1. amorphous Si45Al32Ta23 oxynitride with 15% N: ML-r2SCAN (remark: a learned potential made the glass) predicted gap with tail states 2.98 eV
2. InP(110)/MgCu2(100): ML-r2SCAN+rVV10 (remark: this method failed a lab check) interface separation energy 1.83 J/m²
3. HgAsP (Cm): ML-r2SCAN+rVV10 formation enthalpy 0.07 eV atom⁻¹
4. amorphous As17Ge16Si6Se41S20: ML-r2SCAN+D3 (remark: a learned potential made the glass) energy of formation per atom -0.19 eV atom⁻¹